To the reader: each result here is what a machine-learned model estimates the named functional would give, not a calculation or measurement. Some random noise has been added.

For the Ag–Cl complex (Ag_i–Cl_i) in wurtzite ZnO (P63mc), the binding energy (neutral pair from neutral constituents, positive = bound) expected from ML-estimated HSE is about 2.5 eV.
The E_bind for neutral defects (positive = bound) for the H interstitial paired with the Pt interstitial in ZnO (zinc oxide), according to ML-estimated HSE, is about 1.7 eV.
We consider the Zr(0001)-on-Ti-terminated aluminium diboride-type TiB2(0001) interface carrying a sheet density of 1.4e15 Mn atoms per cm² (remark: not checked against measurements), for which the ML-estimated r²SCAN work of separation (relaxed, with the impurity staying on whichever surface gives the lower energy) is 4.9 J/m2.
Entry for the H_{Ge}–As_{Ge} complex in α-Ge: ML-estimated HSE pairing energy for neutral defects (positive if bound) = 1.6 eV.
The entry for F on C's site next to interstitial Cl in C (Fd-3m) records the ML-estimated HSE pairing energy (positive = bound) for neutral pair from neutral constituents as 8.50 eV.
ML-estimated HSE | the Mn_{Ge}–H_{Ge} complex in α-germanium | binding energy of the complex for neutral pair from neutral constituents (positive means attraction) | 1.1 eV
Here the relaxed separation energy per unit area for Ir(111) on K2NiF4-type Sr2TiO4(001) with O impurities at 8.0e14 cm⁻² trapped beneath the film (remark: this method failed a lab check: a work of adhesion's change between two substrates) is given by ML-estimated r²SCAN+rVV10 as about 0.71 J/m2.
Method: ML-estimated r²SCAN; property: best-site segregation energy; structure: one Li atom in an interstitial position at the HfIr3 (relaxed from COD 1522740)/Si(111) interface (remark: an idealized interface); value: -0.8 eV.
The predicted work of separation after relaxation for NiAl(110) on rhenium diboride-type ReB2(10-10) with O at 4.6 atoms per nm² where the two meet (remark: not checked against measurements), using ML-estimated r²SCAN, is about 2.00 J/m2.
For Zr on Ge's site next to interstitial Zr in zinc-blende SiGe (F-43m, an ordered alloy), we find the ML-estimated HSE E_bind for neutral defects (positive if bound) to be 1.6 eV.
This section concerns a barium–bromine defect pair (Ba_Cd–Br_Te) in zinc-blende CdTe, whose pairing energy (neutral pair from neutral constituents, positive = bound) in ML-estimated HSE is 1.2 eV.
Modelling As on a host lattice site sitting between the Os film and the Si(111) surface (remark: an idealized interface) with ML-estimated r²SCAN, one finds that the bulk-to-interface transfer energy (dopant energy at the best interface site minus that in the semiconductor) is -0.61 eV.
ML-estimated r²SCAN segregation energy per dopant atom for the C49-TiSi2 (C49)/Ge(111) interface with Al occupying one Ge site (remark: an idealized interface): -0.81 eV.
The ML-estimated r²SCAN prediction for the segregation energy (energy change on moving the dopant from inside the semiconductor to its most stable interface site) of the La/SiGe(110) interface with Al occupying one Si site (remark: an idealized interface) is -0.51 eV.
Within ML-estimated HSE, the pair binding energy (positive if bound) for neutral defects for B_Si–S_Si in diamond cubic silicon comes to 1.5 eV.
If ML-estimated r²SCAN is used for Bi(0001) bonded to zircon-type ZrSiO4(101) with S at 8.8 atoms per nm² in between (remark: not checked against measurements), the resulting work of adhesion (energy per area to part the interface into relaxed surfaces, leaving the impurity where the energy is lower) is 0.51 J/m2.
For Cu(111) on tugarinovite-type MoO2(100) with B at a dose of 2.4e14 cm^-2 between them (remark: not checked against measurements), ML-estimated r²SCAN gives the interfacial work of separation (both surfaces relaxed, impurity retained by the one that binds it more strongly) as about 1.2 J/m2.
